Estimated by a model fitted to DFT

According to estimated r²SCAN+rVV10, the NbAu2(10-11)/NbIr(100) interface has a work of separation W_sep of 3.95 J/m2.
At the estimated r²SCAN+rVV10 level, the Pa(101)/Si(100) interface (remark: this method failed a lab check: work of separation) shows a work of separation W_sep of 3.2 J/m2.
According to estimated r²SCAN+rVV10, Fm-3m NiSi2(111) on P6/mmm HfB2(0001) has a work of separation W_sep of 4.22 J/m2.
At the estimated r²SCAN+rVV10 level, P4/mmm TiAl(110) on Fm-3m SnF3(100) (remark: this method failed a lab check: work of separation) shows a work of separation W_sep of 2.29 J/m2.
According to estimated r²SCAN+rVV10, the HoAs(100)/MgS(100) interface (remark: this method failed a lab check: work of separation) has a work of separation W_sep of 0.55 J/m2.
At the estimated r²SCAN+rVV10 level, the Ni2In3(0001)/LaYO3(110) interface (remark: this method failed a lab check: work of separation) shows a work of separation W_sep of 0.96 J/m2.
According to estimated r²SCAN+rVV10, the TeO2(101)/Sb(0001) interface (remark: this method failed a lab check: a work of adhesion's change between two substrates) has a work of separation W_sep of 0.24 J/m2.
According to estimated r²SCAN+rVV10, AgMg(110) on MgF2(110) (rutile structure) (remark: this method failed a lab check: a work of adhesion's change between two substrates) has a work of separation W_sep of 0.61 J/m2.
At the estimated r²SCAN+rVV10 level, Pt3Sn(111) on BeO(11−20) (wurtzite structure) (remark: this method failed a lab check: a work of adhesion's change between two substrates) shows a work of separation W_sep of 0.58 J/m2.
According to estimated r²SCAN+rVV10, the Ni3Si(110)/Ti6O(10-10) interface has a work of separation W_sep of 5.51 J/m2.
According to estimated r²SCAN+rVV10, the Pt5Se4(001)/V5Si3(110) interface has a work of separation W_sep of 2.85 J/m2.
At the estimated r²SCAN+rVV10 level, the SrSn(010)/TiAl3(101) interface shows a work of separation W_sep of 1.11 J/m2.
At the estimated r²SCAN+rVV10 level, the ThSe(100)/tetragonal MoO2(001) interface shows a work of separation W_sep of 2.49 J/m2.
At the estimated r²SCAN+rVV10 level, the hexagonal CuAlO2(10-10)/RuP2(101) interface shows a work of separation W_sep of 1.06 J/m2.
At the estimated r²SCAN+rVV10 level, the Pd4Se(001)/GeAsSe(001) interface (remark: this method failed a lab check: work of separation) shows a work of separation W_sep of 1.66 J/m2.
At the estimated r²SCAN+rVV10 level, the CoSn2(101)/Ti3Se4(10-10) interface shows a work of separation W_sep of 1.27 J/m2.
At the estimated r²SCAN+rVV10 level, the ZnTe(110)/Cs2GeF6(110) interface shows a work of separation W_sep of 0.24 J/m2.
According to estimated r²SCAN+rVV10, the Al(110)/cubic ZnS(100) interface (remark: this method failed a lab check: work of separation) has a work of separation W_sep of 0.99 J/m2.
At the estimated r²SCAN+rVV10 level, the MgGa2O4(001)/Sr(001) interface (remark: this method failed a lab check: a work of adhesion's change between two substrates) shows a work of separation W_sep of 1.18 J/m2.
According to estimated r²SCAN+rVV10, the Sc5Ge3(0001)/LaSn3(111) interface has a work of separation W_sep of 1.81 J/m2.
At the estimated r²SCAN+rVV10 level, the Mo5Ge3(101)/rhombohedral MoS2(0001) interface (remark: this method failed a lab check: work of separation) shows a work of separation W_sep of 0.99 J/m2.
At the estimated r²SCAN+rVV10 level, the ScGe2(010)/YB12(110) interface shows a work of separation W_sep of 2.75 J/m2.
At the estimated r²SCAN+rVV10 level, the RbSmO2(0001)/AgYTe2(100) interface shows a work of separation W_sep of 0.3 J/m2.
According to estimated r²SCAN+rVV10, Fd-3m LuRh2(110) on Pm-3m LiTl(110) has a work of separation W_sep of 2.45 J/m2.